Estimates, from a fitted model

Near room temperature, the ML-estimated ionisation potential of CdCl is 7.28 eV.
Property summary for Tl6OI4 (P4/mnc): ML-estimated formation enthalpy per atom, -0.63 eV/atom.
H7F2SN3 -> ML-estimated bandgap: 4.14 electron-volts
Sn0.4Pb0.6O2 has an ML-estimated linear thermal expansion coefficient of 3.6 10⁻⁶/K.
What's the ML-estimated Debye θ of LaAg0.08Cu0.32S2? It's 410 kelvin.
BiNbSr2O6's room-temperature ML-estimated coefficient of linear thermal expansion is 6.6 ppm/K.
IIRC the ML-estimated band gap of Ge0.03Si0.97O2 is around 8.86 electron volts.
We note that P2S3 has an ML-estimated high-frequency permittivity of 5.2.
MnNb4.6Pt0.4P (P4/mmm) is characterized by an ML-estimated lattice constant a of 7.7 Å.
"VHfNb","ML-estimated shear modulus","34 GPa"
NaBa4SbO7 (room temperature) — ML-estimated volume per atom: 17.38 Å³
The ML-estimated volume per atom of K2Te2Cr3O14 (P-1) is usually quoted as 15.6 Å^3.